# Learned estimates of DFT results for materials that may not exist (not calculations)

V15Cr (Cmmm); ML-r²SCAN; bulk resistivity × electron mean free path 6.37 ×10⁻¹⁶ Ω m²
Ga3Au4CaY2 (P-4m2); ML-r²SCAN; ε_2 at 633 nm 12.4
Eu2Cs4I3Br3Cl2 (P21/m); ML-r2SCAN shifted to the HSE06 gap + spin-orbit coupling; n_c(589 nm) 1.73
TiCuF6 (P-1); ML-r²SCAN; phonon band centre 291 cm⁻¹